Formula & Symmetry & Case & Theory & Remark & Result \\
\hline
ZnO & F-43m & C on O's site & ML-HSE06 & further charges may be stable & transition level ε(0/-) measured from the VBM 2.23 eV \\
orthorhombic RhSnS & Pbca, orthorhombic & - & ML-G0W0 with spin-orbit coupling & - & estimated energy band gap 0.64 eV \\
rutile-type SnO2 (101)–Pb (111) interface & - & - & ML-r2SCAN+rVV10 & this method failed a lab check & work of interfacial separation per unit area 1.05 J m⁻² \\
Hg0.625Zn0.375S0.8125Te0.1875/CdS interface, strained to Al0.125Ga0.875P (001) & - & - & ML-HSE06 with spin–orbit coupling & this method failed a lab check & conduction-band edge of the second layer above that of the first layer 0.38 eV \\
monoclinic Mg2Sn2NP3(100) slab & C2, monoclinic & - & an ML model of the study of adsorption in HSE06 (starting from r2SCAN's structures) & - & energy of sulfur adsorption with the Heyd–Scuseria–Ernzerhof (HSE06) functional -1.06 eV \\
orthorhombic BaAgB3S6 & Immm, orthorhombic & - & ML-HSE06 & - & estimated energy band gap 2.98 eV \\
tetragonal Ca5Si3O(221) slab & P4/ncc, tetragonal & - & ML-r2SCAN+rVV10 & - & surface energy 0.97 J m⁻² \\
Cmcm FeAl6(100) on Pnma NiSi(001) & - & - & ML-r2SCAN+rVV10 & this method failed a lab check & interface separation energy 2.90 J m⁻² \\